Approximate values from a learned model for known or invented materials (not calculations):

Within ML-DFT-r2SCAN, orthorhombic SrCdO2 (space group #62) is found to have a static ε_r of 15.3.
Within ML-r²SCAN+rVV10, monoclinic AuAcTeSe (space group #9) is found to have an average LTC at 300 K excluding isotope scattering, from r2SCAN Boltzmann transport calculations of 0.65 W m⁻¹ K⁻¹.
Within ML-DFT-r2SCAN, K in Ag at 450 K is found to have a grain boundary segregation free energy of -0.88 eV.
Within ML-r²SCAN with HSE06 band edges, V_N in hexagonal SbN (space group #186) (remark: further charges may be stable) is found to have an ε(0/+1) − E_v of 0.79 eV.
Within ML-HSE06 + spin-orbit coupling, the InAs0.5P0.5/Al0.5625Ga0.4375Sb interface (substrate: Al0.4375Ga0.5625As0.25Sb0.75(001)) (remark: this method failed a lab check) is found to have a CBM of Al0.5625Ga0.4375Sb relative to InAs0.5P0.5 of 1.03 eV.
Within ML-DFT-HSE06, Ti4AuAlN2 (space group P-6m2) is found to have an estimated electronic band gap of 0.00 eV.
Within ML-DFT-r2SCAN, an orthorhombic CuRbRaSrBi2(110) slab (space group #26) is found to have a surface energy of 0.41 J m⁻².
a cubic CaAgSb(100) slab (space group #216) (from the bulk band edges) was studied in ML-DFT-HSE06, where its valence band maximum below the vacuum level equals 3.43 eV.
Within an ML model of a learned potential, amorphous As0.35Se0.31Sb0.2Te0.14 is found to have a ρ_mass of 5.00 g cm⁻³.
Within ML-r²SCAN+rVV10, FeH2TlBr2 (space group Cmc21) is found to have an estimated electronic band gap of 1.74 eV.
In0.125Ga0.875As0.0625P0.9375/In0.1875Al0.8125As0.6875Sb0.3125 on In0.375Al0.625As(001) was studied in ML-HSE06 + spin-orbit coupling (remark: this method failed a lab check), where its VBM of In0.125Ga0.875As0.0625P0.9375 relative to In0.1875Al0.8125As0.6875Sb0.3125 equals -0.13 eV.
Within ML-r²SCAN with hybrid band edges, amorphous Nd0.6N0.4O2.1 on 4H-SiC (remark: a learned potential made the glass; this method failed a lab check; 4f levels left out) is found to have an electron barrier height of 0.50 eV.
Within ML-DFT-r2SCAN, tetragonal RuRh6Ba (space group #123) is found to have a ħω_p of 4.59 eV.
Hf2Au2H (space group P-4m2) was studied in ML-DFT-r2SCAN, where its bulk elastic modulus equals 156 GPa.
orthorhombic LaTaO (space group #59) was studied in ML-DFT-r2SCAN, where its formation energy from the elements equals -1.95 eV/atom.
Within ML-RPBE, an orthorhombic CuRuO4(010) slab (space group #65) is found to have a CO adsorption energy using the revised PBE functional of Hammer, Hansen and Nørskov of -0.45 eV.
Within ML-r²SCAN+rVV10, an ε-GaSe (0001)/orthorhombic Sr2Sn (100) junction (remark: this method failed a lab check) is found to have an interface separation energy of 0.45 J m⁻².
hexagonal Ca8Mg3Sc9Cu2Pd (space group #194) was studied in ML-DFT-r2SCAN, where its shear modulus of elasticity equals 18.6 GPa.
Within ML-DFT-r2SCAN, a rhombohedral BaCr6AgBC4(01-18) slab (space group #160) is found to have a work function of 3.24 eV.
amorphous aluminum phosphorus silicon oxynitride (P/(Al+P+Si) = 0.09, Si/(Al+P+Si) = 0.06, N/(N+O) = 0.5) was studied in ML-r²SCAN+rVV10 (remark: a learned potential made the glass), where its mass density ρ_m equals 3.09 g cm⁻³.
Within ML-r²SCAN with HSE06 band edges, N_O in orthorhombic Mg2SiO4 (space group #74) (remark: further charges may be stable) is found to have an ε(−1/0) − E_v of 3.03 eV.
AgCd2InS4 (space group I-42m) (at 300 K) was studied in ML-DFT-r2SCAN, where its κ_lat without phonon-isotope scattering equals 2.14 W m⁻¹ K⁻¹.
Within ML-DFT-r2SCAN, the (10-10) surface of RhZnAl2 (space group P-3m1) is found to have a surface energy of 1.28 J m⁻².
Within ML-DFT-r2SCAN, tetragonal BaRhTiSn2 (space group #123) is found to have a shear modulus of elasticity of 37.0 GPa.
amorphous Te0.34As0.29Ge0.15Si0.13Se0.09 was studied in ML-r²SCAN+D3 (remark: a learned potential made the glass), where its estimated band gap excluding tail states equals 1.21 eV.
a trigonal Cs2LaGdS4(01-14) slab (space group #164) was studied in ML-r²SCAN+rVV10, where its valence band maximum below the vacuum level equals 4.43 eV.
two-layer ZnCu3Cl2(OH)6 was studied in ML-r²SCAN+rVV10 (remark: this method failed a lab check), where its separation work equals 0.739 J m⁻².
Within ML-DFT-r2SCAN, monoclinic Ca2NbMoO6 (space group #14) is found to have a bulk elastic modulus of 177 GPa.
Within ML-DFT-r2SCAN, monoclinic ZnCd2Te3 (space group #9) is found to have a r2SCAN high-frequency relative permittivity of 7.60.
Ge0.6Ba0.4O1.6/InGaAs2 was studied in ML-r²SCAN with hybrid band edges (remark: a learned potential made the glass; this method failed a lab check), where its electron barrier height equals 2.00 eV.
Within ML-HSE06 + spin-orbit coupling, the Si0.09375Ge0.90625/Al0.4375Ga0.5625As0.4375P0.5625 interface (substrate: Al0.5Ga0.5As(110)) (remark: this method failed a lab check) is found to have a VBM of Si0.09375Ge0.90625 relative to Al0.4375Ga0.5625As0.4375P0.5625 of 1.01 eV.
orthorhombic Mn3Fe3Cu2 (space group #47) was studied in ML-DFT-r2SCAN, where its ħω_p equals 4.22 eV.